Machine-learned estimates follow: all values approximate what the named method would give, and none is a calculation or measurement. Some random noise has been added.

If you need the interstitial detachment energy (cost of moving the added interstitial far from the cluster, all species neutral) for the defect in Ge (Fd-3m) made by adding the C_i defect to a complex of one vacancy and three Si on adjoining lattice sites, ML-HSE06 gives 5.68 eV.
Result for the S interstitial with Ni substituting for Si as its nearest neighbour in Si (Fd-3m), ML-HSE06 level, neutral binding energy (referenced to the two isolated neutral defects, positive if pairing is favoured): 1.40 eV.
The pairing energy (isolated neutral defects minus neutral pair, positive if bound) obtained with ML-HSE06 for O at an interstitial site in the first coordination shell of an interstitial N atom in Si (Fd-3m) is about 1.0 eV.
For the first-neighbour pair formed by a monovacancy and the La_Si substitutional defect in Si, the binding energy (neutral pair relative to its separate neutral parts, positive if bound) expected from ML-HSE06 is 3.28 eV.
Here the capture energy (drop in energy on adding one neutral interstitial to the neutral cluster) for the defect in silicon made by adding the Fe interstitial to a cluster of three C substituted next to a vacancy is given by ML-HSE06 as about 2.8 eV.
Within ML-HSE06, the binding energy (neutral pair relative to its separate neutral parts, positive if bound) for Nb at an interstitial site and the Sr_Ge substitutional defect on neighbouring sites in SiGe comes to about 2.45 eV.
Q: What is the ML-HSE06 binding energy (neutral pair relative to its separate neutral parts, positive if bound) for a complex of a substitutional P atom and Cl on a host lattice site at nearest-neighbour separation in germanium? A: 1.1 eV.
Question: For the Zr interstitial added to a complex of one vacancy and four Te on adjoining lattice sites in germanium (remark: all defects neutral), what is the incremental interstitial binding energy in ML-HSE06? Answer: about 1.6 eV.
With exchange and correlation described by ML-HSE06, the pair stabilization energy (energy saved by combining two neutral defects into a neutral complex) for a single Co atom replacing Ge with an extra Pt atom between lattice sites as its nearest neighbour in SiGe (F-43m) is 1.7 eV.
The ML-HSE06 number for the neutral-pair binding energy of a complex of substitutional P and the Al interstitial at nearest-neighbour separation in germanium is 0.7 eV.
For the neutral complex binding energy for the 1NN complex of Ru occupying one Ge site with substitutional Ru on the Ge site in SiGe, ordered as zinc blende (the real alloy is random), the ML-HSE06 value is 0.28 eV.
In ML-HSE06, the total binding energy (neutral cluster relative to all its separate neutral parts, positive if bound) associated with the N2SV cluster in Si (Fd-3m) is 7.7 eV.
